# Output of a DFT surrogate for real and hypothetical materials (not first-principles results)

1. amorphous 82SiO2·14MgO·4GeO2: ML-r²SCAN+rVV10 (remark: a learned potential made the glass) ρ 2.4 g/cm3
2. amorphous 69Nb2O5·31Ta2O5: ML-r²SCAN+rVV10 (remark: a learned potential made the glass) ρ 5.1 g/cm3
3. amorphous 35.1B2O3·41.9SiO2·23ZnO: ML-r²SCAN+rVV10 (remark: a learned potential made the glass) ρ 2.5 g/cm3
4. a-Si0.86Ba0.05B0.05La0.04O1.339N0.378: ML-r²SCAN+rVV10 (remark: a learned potential made the glass) ρ 2.8 g/cm3
5. amorphous C71Lu21Zr8 oxynitride with 59% N: ML-r²SCAN+rVV10 (remark: a learned potential made the glass) ρ 5.3 g/cm3
6. amorphous 52SiO2·24ZrO2·20GeO2·4TiO2: ML-r²SCAN+rVV10 (remark: a learned potential made the glass) ρ 3.2 g/cm3
7. amorphous 87.1HfO2·7.5La2O3·5.4TiO2: ML-r²SCAN+rVV10 (remark: a learned potential made the glass) ρ 8.7 g/cm3
8. amorphous 52.7Al2O3·47.3SrO: ML-r²SCAN+rVV10 (remark: a learned potential made the glass) ρ 3.5 g/cm3
9. amorphous 44.3ZnO·30.9GeO2·21.6WO3·3.1Al2O3: ML-r²SCAN+rVV10 (remark: a learned potential made the glass) ρ 5.3 g/cm3
10. amorphous 66GeO2·29.3SiO2·4.7Ga2O3: ML-r²SCAN+rVV10 (remark: a learned potential made the glass) ρ 3.3 g/cm3
11. amorphous 54.7HfO2·29.1ZrO2·8.7Al2O3·7.6Bi2O3: ML-r²SCAN+rVV10 (remark: a learned potential made the glass) ρ 7.7 g/cm3
12. a-Ag58Sn6Ge30Te6: ML-r²SCAN+rVV10 (remark: a learned potential made the glass) ρ 8.0 g/cm3
13. amorphous 81ZnO·19Al2O3: ML-r²SCAN+rVV10 (remark: a learned potential made the glass) ρ 4.6 g/cm3
14. amorphous 53Nb2O5·34Y2O3·13Al2O3: ML-r²SCAN+rVV10 (remark: a learned potential made the glass) ρ 4.8 g/cm3
15. amorphous Hf76W13La11 oxide: ML-r²SCAN+rVV10 (remark: a learned potential made the glass) ρ 8.5 g/cm3
16. a-(In2O3)0.343(SnO2)0.54(Ga2O3)0.117: ML-r²SCAN+rVV10 (remark: a learned potential made the glass) ρ 6.6 g/cm3
17. Fe67Ni21Ta5B7 metallic glass: ML-r2SCAN meta-GGA (remark: a learned potential made the glass) ρ 8.6 g/cm3
18. amorphous Sn88Si9W3 oxide: ML-r²SCAN+rVV10 (remark: a learned potential made the glass) ρ 6.2 g/cm3
19. a-Sb26S74: ML-r²SCAN+rVV10 (remark: a learned potential made the glass) ρ 3.4 g/cm3
20. a-Al34Sb15Te15Se36: ML-r²SCAN+rVV10 (remark: a learned potential made the glass) ρ 4.5 g/cm3
21. amorphous 42.9La2O3·57.1TeO2: ML-r²SCAN+rVV10 (remark: a learned potential made the glass) ρ 5.8 g/cm3
22. a-Ag34Te57S9: ML-r²SCAN+rVV10 (remark: a learned potential made the glass) ρ 6.8 g/cm3
23. Ni59Nb22Si19 metallic glass: ML-r2SCAN meta-GGA (remark: a learned potential made the glass) ρ 8.1 g/cm3
24. a-Ge30Sb17Se53: ML-r²SCAN+rVV10 (remark: a learned potential made the glass) ρ 4.9 g/cm3